Q: What does ML-DFT (r2SCAN) give for La₄IrSe₃ (space group R3̄m)?
A: The Young's modulus (Y) is 80 GPa.

Task: estimate the ML-r²SCAN+rVV10 result for Ta3Al5Cd2Sn2N14 (space group Pmn21).
Answer: Young's modulus (Y) 208 GPa

Q: What does ML-DFT (r2SCAN) give for ZnSi9N (space group R-3m)?
A: The Young's modulus (Y) is 164 GPa.

Q: What does ML-r²SCAN+rVV10 give for Ba₂AgAsS (space group P6₃/mmc)?
A: The Young's modulus (Y) is 75 GPa.

Task: estimate the ML-r²SCAN+U result for NbV2Cr2AsO10 (space group P-1).
Answer: Young's modulus (Y) 248 GPa

Q: What does ML-DFT (r2SCAN) give for ScPd2Sn2 (space group Pmmn)?
A: The Young's modulus (Y) is 96 GPa.

Q: What does ML-DFT (r2SCAN) give for NaNiZnGa₂Te₅ (space group P1̄)?
A: The Young's modulus (Y) is 32.0 GPa.

Task: estimate the ML-DFT (r2SCAN) result for Ti₂Cu₂La (space group Cmmm).
Answer: Young's modulus (Y) 82 GPa